Compound & Space group & System & Method & Remark & Result \\
\hline
Pt2 Si1 Sn1 Ti2 & #6 & substitutional As impurity at the Si site & ML-r²SCAN with HSE06 band edges & further charges may be stable & transition level above valence band (0/-1) 1.36 eV \\
Ba2 O12 Pt1 Sn5 & #141 & Ba/Sn site exchange, charge: 0 & ML-r²SCAN+U & - & energy to exchange two nearby atoms 3.55 eV \\